A fitted model's guesses for materials that may not exist:

## Zn5Ni6As2 (R-3m)
ML-DFT (r2SCAN) results
shear modulus: 40.7 GPa

## interface of In0.3125Al0.6875As with Al0.0625Ga0.9375As0.375P0.625, pseudomorphic on Ge(110)
ML-HSE06 with spin–orbit coupling results
remark: this method failed a lab check
hole barrier from the first layer into the second: 0.04 eV